Surrogate-model predictions

formula; space group; case; method; remark; energy of the -2/-3 transition below the conduction band bottom [eV]
monoclinic HfO2; P21/c; In at a site normally held by Hf adjacent to B occupying one Hf site; ML-HSE06; shallow levels aren't counted; 0.25